Learned estimates of DFT results for real and hypothetical materials.

amorphous Nb₂O₅-HfO₂ (molar ratio 90.5:9.5)
functional: ML-r2SCAN+rVV10
remark: a learned potential made the glass
formation energy per atom: -2.9 eV atom⁻¹

amorphous As₄₆Te₂₂Ga₂₂Sb₁₀
functional: ML-r2SCAN+D3
remark: a learned potential made the glass
formation energy per atom: -0.1 eV atom⁻¹